Machine-learning estimates, not calculations

When fluorine on the phosphorus site paired with a nitrogen atom at an interstitial site in zinc-blende InP (F-43m) is calculated with ML-HSE06, the binding energy, neutral complex from neutral partners is 1.91 eV.
We ran surrogate HSE06 on the W_Ga-N_i pair in zinc-blende GaAs and found that its reaction energy gain for W_Ga(+2) + N_i(0) → W_Ga–N_i(+2) is 1.18 eV.
When K on the Ti sublattice with the W-on-Ti substitution as its nearest neighbour in rutile TiO2 (P42/mnm) is calculated with ML-predicted HSE06, the binding energy (positive if they attract) (K_Ti(-3) + W_Ti(+2) → K_Ti–W_Ti(-1)) is 0.55 eV.
When the V_Al-V_Al complex in alpha-Al2O3 (R-3c) is calculated with ML-estimated HSE06, the binding energy of the complex formed via v_Al(-3) + v_Al(-3) → v_Al–v_Al(-6) is -2.18 eV.
When the first-neighbour pair formed by Re at a site normally held by Ga and C at a site normally held by N in wurtzite GaN is calculated with surrogate HSE06, the energy gain upon C_N(0) + Re_Ga(+2) → C_N–Re_Ga(+2) is 1.91 eV.
When the 1NN complex of one Ga atom in place of a host Si atom with Sn substituting for Si in beta-Si3N4 (P63/m) is calculated with surrogate HSE06, the complex binding energy with E_F at mid-gap is -0.09 eV.
When substitutional Ta on the W site and interstitial F on neighbouring sites in bulk 2H-WS2 is calculated with ML-HSE06, the binding energy for E_F pinned at the conduction band's bottom is -0.35 eV.
We ran ML-HSE06 on one Fe atom in an interstitial position directly beside O on the Se sublattice in zinc-blende ZnSe and found that its binding energy of the complex formed via O_Se(0) + Fe_i(+2) → O_Se–Fe_i(+2) is 0.31 eV.
We ran ML-predicted HSE06 on the Zr_Sn substitutional defect immediately neighbouring B occupying one Sn site in rutile SnO2 and found that its binding energy (positive if they attract) (B_Sn(+1) + Zr_Sn(+1) → B_Sn–Zr_Sn(+2)) is 0.58 eV.
When an interstitial Cr atom adjacent to a single C atom replacing Al in wurtzite AlN (P63mc) is calculated with estimated HSE06, the binding energy of the pair in charge state +3 is 0.55 eV.
We ran ML-estimated HSE06 on a complex of Cd at a Hf site and Sc substituting for Hf in monoclinic HfO2 (P21/c) and found that its binding energy, neutral complex from neutral partners is 0.74 eV.
We ran ML-predicted HSE06 on F at an interstitial site adjacent to substitutional Mo on the Ge site in rutile GeO2 and found that its E_B (neutral) is 2.75 eV.
We ran estimated HSE06 on Cd on Hf's site next to interstitial H in HfZrO4 (Pc) (an ordered alloy) and found that its energy gain upon Cd_Hf(0) + H_i(+1) → Cd_Hf–H_i(+1) is 0.45 eV.
When the Ga_Zn-Cl_i complex in zinc-blende ZnS is calculated with ML-predicted HSE06, the energy lowering upon pairing, Ga_Zn(+1) + Cl_i(+1) → Ga_Zn–Cl_i(+2) is -0.33 eV.
We ran ML-estimated HSE06 on F on O's site next to Sr on La's site in A-type La2O3 and found that its association energy for F_O(+1) + Sr_La(-1) → F_O–Sr_La(0) is 0.27 eV.
When a complex of a single S atom replacing Si and substitutional Pd on the Si site at nearest-neighbour separation in Si-I is calculated with surrogate HSE06, the binding energy (Fermi level at the conduction band's bottom) is 1.48 eV.
When S on O's site next to interstitial Li in cuprite Cu2O is calculated with estimated HSE06, the binding energy (Fermi level at the conduction band's bottom) is -0.01 eV.
We ran surrogate HSE06 on one Li atom in place of a host Ga atom adjacent to K occupying one Ga site in crystalline InGaZnO4, with Ga and Zn ordered in rows and found that its energy gain upon K_Ga(0) + Li_Ga(-1) → K_Ga–Li_Ga(-1) is 1.32 eV.
We ran ML-HSE06 on Sc on Zr's site next to a vacancy of Zr in monoclinic ZrO2 (P21/c) and found that its binding energy (attraction positive) for Sc_Zr(-1) + v_Zr(-4) → Sc_Zr–v_Zr(-5) is -0.57 eV.
When Al substituting for Si paired with Cl on the C site in 4H-SiC is calculated with ML-HSE06, the E_B (neutral) is 3.68 eV.
When As on Se's site next to a vacancy of W in 2H-WSe2 (P63/mmc) is calculated with surrogate HSE06, the complex binding energy for total charge -2 is 0.11 eV.
We ran surrogate HSE06 on the O_C-K_i complex in cubic diamond (C) and found that its pair binding energy at total charge 0 is 3.43 eV.
We ran estimated HSE06 on the first-neighbour pair formed by a single Sc atom replacing Hf and Sn at a site normally held by Hf in hafnon, HfSiO4 and found that its energy released by the reaction Sc_Hf(0) + Sn_Hf(0) → Sc_Hf–Sn_Hf(0) is 0.04 eV.
When the nearest-neighbour configuration of Ni at an interstitial site and Ti on the Ga sublattice in β-Ga2O3 is calculated with ML-estimated HSE06, the energy released by the reaction Ti_Ga(+1) + Ni_i(0) → Ti_Ga–Ni_i(+1) is 0.13 eV.
We ran surrogate HSE06 on Sb on Si's site next to interstitial H in zinc-blende SiGe (an ordered alloy) and found that its binding energy of the complex formed via Sb_Si(+1) + H_i(-1) → Sb_Si–H_i(0) is 0.55 eV.
When a complex of scandium at a boron site and a hydrogen interstitial in BN (F-43m) is calculated with ML-HSE06, the fixed-charge binding energy for Sc_B(0) + H_i(+1) → Sc_B–H_i(+1) is 1.18 eV.
We ran ML-HSE06 on a N_i interstitial beside substitutional In on the Sr sublattice in tetragonal SrTiO3 and found that its pair binding energy at total charge 0 is 0.39 eV.
When interstitial Be beside an extra, interstitial Be atom in cubic In2O3 is calculated with estimated HSE06, the neutral complex dissociation energy is -0.53 eV.
We ran estimated HSE06 on the nearest-neighbour pair of an interstitial Fe atom and S on the Ge sublattice in Ge-I and found that its energy gain upon S_Ge(0) + Fe_i(+1) → S_Ge–Fe_i(+1) is 0.91 eV.